Machine-learning estimates, not calculations

| compound | space group | case | theory | remark | result |
|---|---|---|---|---|---|
| 4H-SiC | P63mc | S_C substitution next to an iron atom at an interstitial site | ML-estimated HSE06 | shallow levels aren't counted | +2/+1 level, VBM-referenced 2.25 eV |
| monoclinic HfO2 | - | bromine at an oxygen site next to a magnesium atom occupying a hafnium site | estimated HSE06 | shallow levels aren't counted | transition level above valence band (+3/+1) 0.72 eV |
| diamond | - | Cu_i-Ni_i pair | estimated HSE06 | shallow levels aren't counted | +1/0 thermodynamic level (from VBM) 2.61 eV |